## Mg2ZnTe3 [Cc], Al on Mg's site, in the growth that favours it most
ML-r2SCAN+rVV10 with HSE06 band edges results
remark: further charges may be stable
formation energy with Fermi level in mid gap: 0.1 eV

## La2MoO6 [I41/acd], N on O's site, in the growth that favours it most
ML-r2SCAN with HSE06 band edges results
remark: further charges may be stable
formation energy with Fermi level in mid gap: 2.1 eV

## orthorhombic Ca₄SiTe₂ [Pnma, #62], V_Si, at the allowed chemical potentials that minimize its formation energy
ML-r2SCAN+rVV10 with HSE06 band edges results
remark: further charges may be stable
formation energy with Fermi level in mid gap: 0.8 eV

## monoclinic Ga₄SnS₇ [Pc, #7], Znᵢ, at the allowed chemical potentials that minimize its formation energy
ML-r2SCAN with HSE06 band edges results
remark: further charges may be stable
formation energy with Fermi level in mid gap: 1.6 eV

## Rb3K2ReO6 [C2/m], Nb on Re's site, in the growth that favours it most
ML-r2SCAN with HSE06 band edges results
remark: further charges may be stable
formation energy with Fermi level in mid gap: 1.0 eV

## monoclinic Ag₂CdSiSe₂S₂ [C2, #5], Pd_Cd, at the allowed chemical potentials that minimize its formation energy
ML-r2SCAN with HSE06 band edges results
remark: further charges may be stable
formation energy with Fermi level in mid gap: 1.0 eV

## monoclinic KNaMoO₄ [Cc, #9], V_O, at the allowed chemical potentials that minimize its formation energy
ML-r2SCAN with HSE06 band edges results
remark: further charges may be stable
formation energy with Fermi level in mid gap: 1.1 eV

## Tb2Ge2O5S2 [I4/mmm], terbium on the germanium site, in the growth environment that most promotes this defect
ML-r2SCAN with HSE06 band edges results
remark: further charges may be stable
formation energy with Fermi level in mid gap: 2.2 eV